Surrogate-model predictions

{"formula": "barium stannate (110) [Pm-3m] with an yttrium phosphide (100) [Fm-3m] overlayer", "xc": "ML-r2SCAN+rVV10", "remark": "this method failed a lab check: work of separation", "interfacial work of separation [J m⁻²]": 1.4}